Approximate values from a learned model for known or invented materials

We ran ML-r2SCAN+rVV10 with HSE06 band edges on interstitial Li in Mg3ZnSe4 in P-43m (in the growth that favours it most) (remark: further charges may be stable) and found that its charge-state +1 formation energy (E<sub>F</sub> at the VB maximum) is -1.7 eV.
When Gd on the Pb site (Gd<sub>Pb</sub>) in orthorhombic PbO in Pbcm (at the defect's most favorable μ limit) is calculated with ML-r2SCAN+rVV10 with HSE06 band edges (remark: further charges may be stable), the charge-state +1 formation energy (E<sub>F</sub> at the VB maximum) is -0.8 eV.
We ran ML-r2SCAN+rVV10 with HSE06 band edges on a substitutional Tm impurity at the Pb site in cubic lead(II) telluride (PbTe) in Fm-3m (in the growth regime where the defect forms most readily) (remark: further charges may be stable) and found that its charge-state +1 formation energy (E<sub>F</sub> at the VB maximum) is -0.7 eV.
When interstitial Na (Na<sub>i</sub>) in trigonal Na<sub>3</sub>TbAs<sub>2</sub> in P-3m1 (at the defect's most favorable μ limit) is calculated with ML-r2SCAN with HSE06 band edges (remark: further charges may be stable), the charge-state +1 formation energy (E<sub>F</sub> at the VB maximum) is 0.2 eV.
When H in an interstitial position (H<sub>i</sub>) in monoclinic AgZnInSe<sub>3</sub> in Cm (at the defect's most favorable μ limit) is calculated with ML-r2SCAN+rVV10 with HSE06 band edges (remark: further charges may be stable), the charge-state +1 formation energy (E<sub>F</sub> at the VB maximum) is 0.9 eV.
We ran ML-r2SCAN with HSE06 band edges on an O vacancy (V<sub>O</sub>) in trigonal Ca<sub>2</sub>Ga<sub>2</sub>O<sub>5</sub> in P-31m (at the defect's most favorable μ limit) (remark: further charges may be stable) and found that its charge-state +1 formation energy (E<sub>F</sub> at the VB maximum) is -1.2 eV.
We ran ML-r2SCAN+rVV10 with HSE06 band edges on a Bi vacancy (V<sub>Bi</sub>) in trigonal Bi<sub>4</sub>MgTe<sub>7</sub> in P-3m1 (at the defect's most favorable μ limit) (remark: further charges may be stable) and found that its charge-state +1 formation energy (E<sub>F</sub> at the VB maximum) is 1.1 eV.
When H in an interstitial position (H<sub>i</sub>) in trigonal BaSi<sub>4</sub>O<sub>9</sub> in P321 (at the defect's most favorable μ limit) is calculated with ML-r2SCAN with HSE06 band edges (remark: further charges may be stable), the charge-state +1 formation energy (E<sub>F</sub> at the VB maximum) is -1.8 eV.
When interstitial Se (Se<sub>i</sub>) in orthorhombic Na<sub>3</sub>BSe<sub>3</sub> in Pnma (at the defect's most favorable μ limit) is calculated with ML-r2SCAN with HSE06 band edges (remark: further charges may be stable), the charge-state +1 formation energy (E<sub>F</sub> at the VB maximum) is 0.6 eV.
We ran ML-r2SCAN with HSE06 band edges on interstitial Lu (Lu<sub>i</sub>) in orthorhombic AcLuO<sub>3</sub> in Pnma (at the defect's most favorable μ limit) (remark: further charges may be stable) and found that its charge-state +1 formation energy (E<sub>F</sub> at the VB maximum) is 2.1 eV.
When Gd on Ge's site in Gd4Ge3O12 in Pc (in the growth that favours it most) is calculated with ML-r2SCAN with HSE06 band edges (remark: further charges may be stable), the charge-state +1 formation energy (E<sub>F</sub> at the VB maximum) is 1.9 eV.
When interstitial O in HgBe2O3 in Fdd2 (in the growth that favours it most) is calculated with ML-r2SCAN with HSE06 band edges (remark: further charges may be stable), the charge-state +1 formation energy (E<sub>F</sub> at the VB maximum) is 1.7 eV.
When Ca vacancy in CaGa2O4 in Fd-3m (in the growth that favours it most) is calculated with ML-r2SCAN with HSE06 band edges (remark: further charges may be stable), the charge-state +1 formation energy (E<sub>F</sub> at the VB maximum) is 2.6 eV.
We ran ML-r2SCAN with HSE06 band edges on As on O's site in Ca3Rh2O6 in I4/mmm (in the growth that favours it most) (remark: further charges may be stable) and found that its charge-state +1 formation energy (E<sub>F</sub> at the VB maximum) is 3.4 eV.
We ran ML-r2SCAN+rVV10 with HSE06 band edges on Ge on the Si site (Ge<sub>Si</sub>) in tetragonal Mg<sub>2</sub>GeSiAs<sub>4</sub> in I-4 (at the defect's most favorable μ limit) (remark: further charges may be stable) and found that its charge-state +1 formation energy (E<sub>F</sub> at the VB maximum) is 0.4 eV.
We ran ML-r2SCAN with HSE06 band edges on Cl on the O site (Cl<sub>O</sub>) in tetragonal Bi<sub>2</sub>Ti<sub>2</sub>O<sub>7</sub> in I-42d (at the defect's most favorable μ limit) (remark: further charges may be stable) and found that its charge-state +1 formation energy (E<sub>F</sub> at the VB maximum) is -0.4 eV.
We ran ML-r2SCAN with HSE06 band edges on Cl on the O site (Cl<sub>O</sub>) in orthorhombic Lu<sub>3</sub>AlO<sub>6</sub> in Cmc2<sub>1</sub> (at the defect's most favorable μ limit) (remark: further charges may be stable) and found that its charge-state +1 formation energy (E<sub>F</sub> at the VB maximum) is -1.7 eV.
We ran ML-r2SCAN+rVV10 with HSE06 band edges on I on Te's site in Cd3TeS2 in Fdd2 (in the growth that favours it most) (remark: further charges may be stable) and found that its charge-state +1 formation energy (E<sub>F</sub> at the VB maximum) is -1.0 eV.
When Al on the Ti site (Al<sub>Ti</sub>) in Ruddlesden-Popper Ca<sub>3</sub>Ti<sub>2</sub>O<sub>7</sub> (at the defect's most favorable μ limit) is calculated with ML-r2SCAN with HSE06 band edges (remark: further charges may be stable), the charge-state +1 formation energy (E<sub>F</sub> at the VB maximum) is 0.4 eV.
We ran ML-r2SCAN with HSE06 band edges on P on the Si site (P<sub>Si</sub>) in orthorhombic BaSi<sub>2</sub>O<sub>5</sub> in Pnma (at the defect's most favorable μ limit) (remark: further charges may be stable) and found that its charge-state +1 formation energy (E<sub>F</sub> at the VB maximum) is -2.8 eV.
When Ba on the Cs site (Ba<sub>Cs</sub>) in tetragonal CsNaTe in P4/nmm (at the defect's most favorable μ limit) is calculated with ML-r2SCAN+rVV10 with HSE06 band edges (remark: further charges may be stable), the charge-state +1 formation energy (E<sub>F</sub> at the VB maximum) is -1.7 eV.
When a Sc vacancy (V<sub>Sc</sub>) in tetragonal Sc<sub>2</sub>Si<sub>2</sub>O<sub>7</sub> in P4<sub>3</sub>2<sub>1</sub>2 (at the defect's most favorable μ limit) is calculated with ML-r2SCAN with HSE06 band edges (remark: further charges may be stable), the charge-state +1 formation energy (E<sub>F</sub> at the VB maximum) is 5.3 eV.
We ran ML-r2SCAN with HSE06 band edges on Br on the Te site (Br<sub>Te</sub>) in monoclinic IrGeTe in P2<sub>1</sub>/c (at the defect's most favorable μ limit) (remark: further charges may be stable) and found that its charge-state +1 formation energy (E<sub>F</sub> at the VB maximum) is 0.8 eV.
When Ce on the Ga site (Ce<sub>Ga</sub>) in tetragonal ordered Ga<sub>0.5</sub>Al<sub>0.5</sub>P in P-4m2 (at the defect's most favorable μ limit) is calculated with ML-r2SCAN with HSE06 band edges (remark: further charges may be stable), the charge-state +1 formation energy (E<sub>F</sub> at the VB maximum) is 2.1 eV.